crystal & symmetry & functional & remark & result \\
\hline
GaGeNi$_2$ & P4/mmm, #123 & ML-r2SCAN meta-GGA & - & lowest plasmon 17.8 eV \\
Br$_6$NaPuV & P-31c, #163 & ML-r²SCAN+U & - & magnetisation 0.300 T \\
Ca$_3$In$_2$MoO$_9$ & Immm, #71 & ML-r²SCAN shifted to the HSE06 gap & - & birefringence at 589 nm 0.051 \\
F$_6$MgO$_2$Pd$_2$ & P1, #1 & ML-r²SCAN+U & - & elastic constant (C44) 31.4 GPa \\
Ta8B3Pd2Ru & Cmcm & ML-r²SCAN+rVV10 & - & lead of parallel spins over the best other order -2 meV per magnetic atom \\
film of Zr(0001) on PtAs$_2$(100) & - & ML-r²SCAN+rVV10 with HSE06 band edges & this method failed a lab check & hole barrier 0.42 eV \\
Hf$_2$Ru$_3$Si$_6$Zr & P2$_1$, #4 & ML-r2SCAN meta-GGA & - & volume 15.4 Å³ per atom \\
NbTaW & Fmm2, #42 & ML-r2SCAN meta-GGA & - & plasmonic quality −ε1/ε2 at 633 nm 0.11 \\